Estimates, from a fitted model

Columns: ML-estimated band gap [electron volts]; ML-estimated modulus of compression [GPa]; ML-estimated volume per atom [Å³]; ML-estimated shear modulus [GPa]
Cs$_2$Zr$_{0.92}$Re$_{0.08}$Cl$_6$: 3.05, 12, 31.2, 6.5
Sr$_3$TaFe$_3$Si$_2$Se$_{14}$: 1.22, 40, 24.9, 18.0
GdMn0.7Ge0.3O3: 2.47, 170, 12.21, 65
Si4P4Rh: 1.85, 120, 16.83, 79
SrS11P2Sb2 (space group R-3c): 2.17, 21, 25.3, 12.7
B2SnGeS6: 2.33, 27, 20.5, 17.7
BaLa$_2$NiO$_5$: 2.33, 110, 15.13, 57
Ca(YS2)2: 2.97, 69, 23.4, 31.1